# Output of a DFT surrogate for known or invented materials

compound; space group; theory; predicted bandgap energy [eV]
Rh2Te3; P-1; ML-r2SCAN+rVV10; 0.0